Estimated by a model fitted to DFT

Compound  Theory  Remark  Result
Yb (111) (Fm$\bar{3}$m) on a BaS (100) (Fm$\bar{3}$m) substrate  ML-estimated r2SCAN+rVV10  this method failed a lab check: work of separation  work of separation per unit area 0.75 J/m^2
Ni (001)/Sn-terminated 211 MAX-type Ti$_{2}$SnC (0001) interface  ML-estimated r2SCAN+rVV10  this method has passed no lab check, and failed one on pairs that react  interface separation energy 3.62 J/m^2
Cmcm VB(010) on Ccce AuSn4(010)  ML-estimated r2SCAN+rVV10  -  work of separation per unit area 3.28 J/m^2
PtGe$_{2}$ (110) (Pnnm) on a CdS (110) (F$\bar{4}$3m) substrate  ML-estimated r2SCAN+rVV10  this method failed a lab check: work of separation  work of separation per unit area 0.69 J/m^2